Compound  Method  Remark  εs
glassy boron hafnium silicon oxynitride (Hf/(B+Hf+Si) = 0.34, Si/(B+Hf+Si) = 0.3, N/(N+O) = 0.5)  ML-r2SCAN  a learned potential made the glass  10.9